Values estimated by a neural network for materials that may not exist (not first-principles results).

| Compound | Symmetry | Functional | Formation enthalpy with spin-orbit coupling [eV atom⁻¹] |
|---|---|---|---|
| MoV3S6 | P6_322, No. 182 | ML-DFT-r2SCAN | -1.1 |
| Y2MnSi2 | P4/mbm | ML-DFT-r2SCAN | -0.7 |
| Bi3AsSe3 | P2_1/m, No. 11 | ML-r2SCAN+rVV10 | -0.2 |
| Au5Pd2Y5 | C2/m, No. 12 | ML-DFT-r2SCAN | -0.9 |
| Nb7Se12 | C2/m | ML-r2SCAN+rVV10 | -1.0 |
| Sc10As3Te3 | R-3m, No. 166 | ML-r2SCAN+rVV10 | -1.1 |
| InZn2Fe3 | P4/mmm, No. 123 | ML-DFT-r2SCAN | 0.1 |
| Rb2Pt3BiS6 | Fmmm | ML-DFT-r2SCAN | -0.7 |
| MoRhNbTa | P4mm, No. 99 | ML-DFT-r2SCAN | -0.3 |
| LaRuSn | P63mc | ML-DFT-r2SCAN | -0.5 |
| Zn2RuLa8 | C2/m, No. 12 | ML-DFT-r2SCAN | -0.2 |
| Hg8GeBiAsPd6 | P4/mmm, No. 123 | ML-DFT-r2SCAN | -0.1 |